ML-r²SCAN gives F and Gd on each other's sites in BaGdO2F (space group Imma) (charge: 0) an energy to exchange two nearby atoms of 4.72 eV. ML-r²SCAN predicts that the gallium–neodymium anti-site defect pair in rhombohedral NdYGa₂Te₂Se₂ (space group R-3m) (charge: 0) has an energy to exchange two nearby atoms of 1.65 eV. ML-r²SCAN predicts that the calcium–lanthanum anti-site defect pair in monoclinic CaLaPtSi₂ (space group C2/m) (charge: 0) has an energy to exchange two nearby atoms of 0.22 eV. ML-r²SCAN predicts that In and Ag on each other's sites in Sr2Ag2In (space group C2/c) (charge: 0) has an energy to exchange two nearby atoms of 0.35 eV. ML-r²SCAN predicts that the cobalt–palladium anti-site defect pair in cubic CoPd₃Ge₈ (space group Pm-3m) (charge: 0) has an energy to exchange two nearby atoms of 0.03 eV. ML-r²SCAN predicts that the phosphorus–antimony anti-site defect pair in cubic ordered AlSb₀.₁₂₅P₀.₈₇₅ (space group F-43m) (charge: 0) has an energy to exchange two nearby atoms of -0.39 eV. ML-r²SCAN+rVV10 predicts that the magnesium–silicon anti-site defect pair in rhombohedral MgSbSiF₉ (space group R3c) (charge: 0) has an energy to exchange two nearby atoms of 1.63 eV. ML-r²SCAN predicts that the nitrogen–manganese anti-site defect pair in rhombohedral Mn₃Ir₃N₈ (space group R3) (charge: 0) has an energy to exchange two nearby atoms of 4.40 eV. ML-r²SCAN predicts that the silicon–lithium anti-site defect pair in monoclinic LiMg₂Si₄As₇ (space group P2₁) (charge: 0) has an energy to exchange two nearby atoms of 1.77 eV. ML-r²SCAN predicts that the oxygen–niobium anti-site defect pair in rhombohedral K₄Ta₃NbO₁₂ (space group R-3m) (charge: 0) has an energy to exchange two nearby atoms of 9.76 eV. ML-r²SCAN predicts that Al and In on each other's sites in TaInAl2 (space group I4/mmm) (charge: 0) has an energy to exchange two nearby atoms of 0.55 eV. ML-r²SCAN gives the arsenic–nickel anti-site defect pair in triclinic Ba₃NiSb₃As₄Pd₉ (space group P1) (charge: 0) an energy to exchange two nearby atoms of 1.28 eV. ML-r²SCAN gives Si and Sc on each other's sites in ScGaSiO5 (space group Pnma) (charge: 0) an energy to exchange two nearby atoms of 3.50 eV. ML-r²SCAN predicts that the palladium–silver anti-site defect pair in cubic AgPd (space group Pm-3m) (charge: 0) has an energy to exchange two nearby atoms of 0.56 eV. ML-r²SCAN gives the ruthenium–lithium anti-site defect pair in cubic LiVRuSi (space group F-43m) (charge: 0) an energy to exchange two nearby atoms of 1.83 eV. ML-r²SCAN gives Ga and Ca on each other's sites in CaGa2C2 (space group P-3m1) (charge: 0) an energy to exchange two nearby atoms of 4.55 eV. ML-r²SCAN gives the gallium–ruthenium anti-site defect pair in hexagonal Zr₅GaRu₃ (space group P6₃/mcm) (charge: 0) an energy to exchange two nearby atoms of 0.37 eV. ML-r²SCAN gives the iridium–barium anti-site defect pair in monoclinic BaCdIrO₄ (space group Cm) (charge: 0) an energy to exchange two nearby atoms of 4.04 eV. ML-r²SCAN predicts that Zn and Zr on each other's sites in ZnZrMnIr (space group F-43m) (charge: 0) has an energy to exchange two nearby atoms of 0.25 eV. ML-r²SCAN gives the aluminum–platinum anti-site defect pair in tetragonal Mg₇Al₁₇Pt₂₁ (space group P-4m2) (charge: 0) an energy to exchange two nearby atoms of 1.25 eV. ML-r²SCAN gives the cadmium–lutetium anti-site defect pair in spinel Lu₂CdSe₄ (charge: 0) an energy to exchange two nearby atoms of 1.23 eV. ML-r²SCAN predicts that Fe and Sc on each other's sites in Sc3Fe20B6 (space group Fm-3m) (charge: 0) has an energy to exchange two nearby atoms of 0.91 eV. ML-r²SCAN+rVV10 predicts that the cerium–holmium anti-site defect pair in tetragonal Fr₉Ce₃Ho₂Er₄Te₁₈ (space group P4mm) (charge: 0) has an energy to exchange two nearby atoms of -0.14 eV. ML-r²SCAN gives Pd and Mg on each other's sites in MgPd3Al2 (space group P4/mmm) (charge: 0) an energy to exchange two nearby atoms of 1.19 eV.